Estimates from a network trained on simulations for real and hypothetical materials

With ML-r2SCAN+rVV10 with HSE06 band edges, we obtain for platinum diselenide monolayer on a nickel ditelluride electrode (remark: this method failed a lab check) an electron barrier of 0.68 eV.
Calculations on gallium telluride monolayer on a vanadium ditelluride electrode with ML-r2SCAN+rVV10 with HSE06 band edges (remark: this method failed a lab check) yield an electron barrier of 1.21 eV.
Calculations on monolayer antimonene on IrO2(110) with ML-r2SCAN+rVV10 with HSE06 band edges (remark: this method failed a lab check) yield an electron barrier of 0.81 eV.
Calculations on zirconium diselenide monolayer on a titanium carbide (100) electrode with ML-r2SCAN+rVV10 with HSE06 band edges (remark: this method failed a lab check) yield an electron barrier of 0.25 eV.
With ML-r2SCAN+rVV10 with HSE06 band edges, we obtain for indium monoselenide monolayer on a tantalum nitride (100) electrode (remark: this method failed a lab check) an electron barrier of 0.59 eV.
With ML-r2SCAN+rVV10 with HSE06 band edges, we obtain for lead iodide monolayer on a lead(100) electrode (remark: this method failed a lab check) an electron barrier of -0.24 eV.
With ML-r2SCAN+rVV10 with HSE06 band edges, we obtain for bismuth oxychloride monolayer on a tantalum diselenide electrode (remark: this method failed a lab check) an electron barrier of 0.93 eV.
With ML-r2SCAN+rVV10 with HSE06 band edges, we obtain for molybdenum diselenide monolayer on a cobalt disilicide (110) electrode (remark: this method failed a lab check) an electron barrier of 0.68 eV.
Calculations on WSi2N4 monolayer on a copper(111) electrode with ML-r2SCAN+rVV10 with HSE06 band edges (remark: this method failed a lab check) yield an electron barrier of 1.23 eV.
With ML-r2SCAN+rVV10 with HSE06 band edges, we obtain for phosphorene monolayer on a purple plague (111) electrode (remark: this method failed a lab check) an electron barrier of 0.42 eV.
Calculations on monolayer SnSe on Ca2N with ML-r2SCAN+rVV10 with HSE06 band edges (remark: this method failed a lab check) yield an electron barrier of 0.65 eV.
With ML-r2SCAN+rVV10 with HSE06 band edges, we obtain for indium monoselenide monolayer on a copper(100) electrode (remark: this method failed a lab check) an electron barrier of 0.23 eV.
With ML-r2SCAN+rVV10 with HSE06 band edges, we obtain for monolayer Sb2Te3 on NbC(100) (remark: this method failed a lab check) an electron barrier of -0.37 eV.
With ML-r2SCAN+rVV10 with HSE06 band edges, we obtain for monolayer Sb2Te3 on CoSi2(111) (remark: this method failed a lab check) an electron barrier of -0.03 eV.
With ML-r2SCAN+rVV10 with HSE06 band edges, we obtain for molybdenum disulfide monolayer on a tantalum carbide (100) electrode (remark: this method failed a lab check) an electron barrier of 0.20 eV.
Calculations on WSSe monolayer (S side down) on a silver(111) electrode with ML-r2SCAN+rVV10 with HSE06 band edges (remark: this method failed a lab check) yield an electron barrier of 0.33 eV.